Estimated by a model fitted to DFT

surrogate r2SCAN+rVV10 run on Co2Si(001)/BaPbO3(121) interface (remark: this method failed a lab check: work of separation) finished: work of interfacial separation = 3.5 J/m^2